Estimates from a network trained on simulations

Zr₃N₄ (100) deposited on V₂O₅ (001) by ML-r2SCAN+rVV10 with HSE06 band edges → valence band step from V₂O₅ to Zr₃N₄ 2.16 eV
Ca3Zn3P4 [I-4], Na on Ca's site by ML-r2SCAN+rVV10 with HSE06 band edges (remark: further charges may be stable) → trap level Et − Ev (1+/0) 0.01 eV
a-SiAlSrON (23.8 at.% Si, 10.3 at.% Al, 2.6 at.% Sr, 58.9 at.% O and 4.4 at.% N) by ML-DFT-HSE06 (remark: a learned potential made the glass) → predicted bandgap with tail states 5.06 eV
KHC₄O₄Cl₂ [No. 1] by ML-DFT-HSE06 → predicted bandgap energy 4.06 eV
Fe-Co-Pb compound Fe₂Co₂Pb [No. 72], (101) face by ML-DFT-r2SCAN → E_vac − EF 4.26 eV
KNa₇Pt₈As₈S₁₆ [No. 1] by ML-QSGW → predicted bandgap energy 2.89 eV
Rb₂MnU₃O₁₂ (rubidium manganese uranium oxide) [No. 11], at 300 K by ML-r2SCAN+U → isotope-pure lattice thermal conductivity (LTC) 1.48 W m-1 K-1
ZrSnTe₃ (zirconium tin telluride) [No. 62] by ML-r2SCAN+rVV10 → predicted bandgap energy 0.33 eV
Sr-Pd compound SrPd [No. 63] by ML-DFT-r2SCAN → average linear thermal expansivity at T = 300 K 16.5 ppm/K
LaVO4 [P21/c], C on V's site by ML-r2SCAN with HSE06 band edges (remark: further charges may be stable) → trap level Et − Ev (0/1-) 1.62 eV
Lu-Pt compound LuPt [No. 221], (110) face by ML-r2SCAN+rVV10 → surface formation energy 1.45 J m-2
amorphous silicon phosphorus calcium lanthanum oxide (P/(Si+P+Ca+La) = 0.25, Ca/(Si+P+Ca+La) = 0.05, La/(Si+P+Ca+La) = 0.04) by ML-r2SCAN+rVV10 (remark: a learned potential made the glass) → modulus of elasticity 59 GPa